Estimates for ideal, clean interfaces

Crystal; Theory; Remark; Result
Pa-3 CuS2(110) on Ibam SiS2(010); ML-predicted r²SCAN+rVV10; this method failed a lab check: work of separation; work of separation (WoS) 0.21 J/m^2
Ti(0001)/ZnTiO₃(0001) (ilmenite type); ML-predicted r²SCAN+rVV10; this method failed a lab check: a work of adhesion's change between two substrates; interfacial cleavage energy 2.41 J/m^2
body-centered cubic W(110) on a Mg₃Sb₂(101̄1) substrate; ML-predicted r²SCAN+rVV10; this method failed a lab check: work of separation; work of separation (WoS) 2.23 J/m^2
CuS₂(110) on a Pb(110) substrate; ML-predicted r²SCAN+rVV10; -; work of separation (WoS) 0.9 J/m^2
Ti(0001) on an YTaO₄(010) substrate; ML-predicted r²SCAN+rVV10; this method failed a lab check: work of separation; work of separation (WoS) 2.4 J/m^2
Bi₃Se₄(0001) on a SrMg₂As₂(0001) substrate; ML-predicted r²SCAN+rVV10; this method failed a lab check: work of separation; work of separation (WoS) 0.59 J/m^2
TaO₂(110) on a V₃B₄(112) substrate; ML-predicted r²SCAN+rVV10; -; work of separation (WoS) 2.13 J/m^2
Y₂C(0001) on a CdP₂(100) substrate; ML-predicted r²SCAN+rVV10; this method failed a lab check: work of separation; work of separation (WoS) 1.78 J/m^2
MoP(101̄0) on an YF₃(010) substrate; ML-predicted r²SCAN+rVV10; this method failed a lab check: work of separation; work of separation (WoS) 0.31 J/m^2
NaYS₂(0001) on a CaCd₂As₂(0001) substrate; ML-predicted r²SCAN+rVV10; -; work of separation (WoS) 0.51 J/m^2
Fddd TiGe2(010) on P63/mmc Tc(0001); ML-predicted r²SCAN+rVV10; -; work of separation (WoS) 3.3 J/m^2
Al(111)/CaWO₄(001) (scheelite type); ML-predicted r²SCAN+rVV10; this method failed a lab check: a work of adhesion's change between two substrates; interfacial cleavage energy 0.49 J/m^2
TaMoN(001) on a LiPb(112̄0) substrate; ML-predicted r²SCAN+rVV10; -; work of separation (WoS) 1.11 J/m^2
La(111)/WSi-ended W₅Si₃(110) (W5Si3 type); ML-predicted r²SCAN+rVV10; this method has passed no lab check, and failed one on pairs that react; interfacial cleavage energy 3.01 J/m^2
WC(101̄0) on a ThNi₂(101̄0) substrate; ML-predicted r²SCAN+rVV10; -; work of separation (WoS) 4.55 J/m^2
orthorhombic perovskite BaTiO₃(100) on a SiGe(110) substrate; ML-predicted r²SCAN+rVV10; -; work of separation (WoS) 1.27 J/m^2
P21/c Pd7Se2(10-1) on I4/mcm Mo2B(101); ML-predicted r²SCAN+rVV10; -; work of separation (WoS) 4.19 J/m^2
TiAl₃(112) on a Pt(111) substrate; ML-predicted r²SCAN+rVV10; -; work of separation (WoS) 5.43 J/m^2
Y(0001)/NaTaO₃(001) (orthorhombic perovskite type); ML-predicted r²SCAN+rVV10; this method failed a lab check: a work of adhesion's change between two substrates; interfacial cleavage energy 1.92 J/m^2
body-centered cubic W(111) on an YRh₂(100) substrate; ML-predicted r²SCAN+rVV10; -; work of separation (WoS) 4.65 J/m^2
I4/mmm MoSi2(001) on P6/mmm LaCu2(10-10); ML-predicted r²SCAN+rVV10; -; work of separation (WoS) 3.24 J/m^2
Co₂B(211) on an YbHg(100) substrate; ML-predicted r²SCAN+rVV10; -; work of separation (WoS) 3.21 J/m^2
YGe₃(010) on a Bi₂O₂S(110) substrate; ML-predicted r²SCAN+rVV10; this method failed a lab check: work of separation; work of separation (WoS) 2.12 J/m^2
Ag(111) on a WSi₂(110) substrate; ML-predicted r²SCAN+rVV10; -; work of separation (WoS) 2.3 J/m^2
Cu(001)/PtCoO₂(011̄2) (delafossite type); ML-predicted r²SCAN+rVV10; this method has passed no lab check, and failed one on pairs that react; interfacial cleavage energy 2.4 J/m^2
BaAg₂(011) on a MgCl₂(0001) substrate; ML-predicted r²SCAN+rVV10; this method failed a lab check: work of separation; work of separation (WoS) 0.37 J/m^2
SrPd₅(101̄0) on an InPS₄(100) substrate; ML-predicted r²SCAN+rVV10; this method failed a lab check: work of separation; work of separation (WoS) 1.89 J/m^2
Pt₂Si(101) on a Li₂Te(111) substrate; ML-predicted r²SCAN+rVV10; this method failed a lab check: work of separation; work of separation (WoS) 0.99 J/m^2
LaH₂(111) on a Ti₃Al(0001) substrate; ML-predicted r²SCAN+rVV10; -; work of separation (WoS) 2.2 J/m^2
Ta(110)/Nb₂O₅(110) (B-type pentoxide type); ML-predicted r²SCAN+rVV10; this method failed a lab check: a work of adhesion's change between two substrates; interfacial cleavage energy 2.54 J/m^2
Fm-3m HfB12(110) on Pm-3m TbZn(110); ML-predicted r²SCAN+rVV10; -; work of separation (WoS) 3.78 J/m^2
Co(0001)/LaInO₃(001) (orthorhombic perovskite type); ML-predicted r²SCAN+rVV10; this method failed a lab check: a work of adhesion's change between two substrates; interfacial cleavage energy 1.81 J/m^2